Neural-network predictions for known or invented materials (not calculations):

yttrium digermanate (space group C2/m, #12), Y vacancy (v_Y) diffusion, ion charge: 3, path: the easiest by ML-r2SCAN on a learned potential's paths -> migration barrier 1.6 eV
Na₃BP₂ (space group P2₁/c, #14), diffusion of interstitial B, ion charge: 3, path: the easiest by ML-r2SCAN+rVV10 on a learned potential's paths -> migration barrier 0.7 eV
Be₃ScN₃ (space group P3̄1m, #162), Be vacancy (v_Be) diffusion, ion charge: 2, path: the easiest by ML-HSE06 on a learned potential's paths -> migration barrier 1.5 eV
CsK₂Ag₃P₂ (space group R3̄m, #166), diffusion of interstitial P, path: the easiest by ML-HSE06 on a learned potential's paths -> migration barrier 0.7 eV